# Learned estimates of DFT results for real and hypothetical materials

[ML-r²SCAN] cubic CrPr31 (space group Pm-3m): shear modulus = 15.8 GPa
[ML-r2SCAN+U+rVV10] rhombohedral AlI3·6H2O (space group R-3c): predicted band gap = 4.14 eV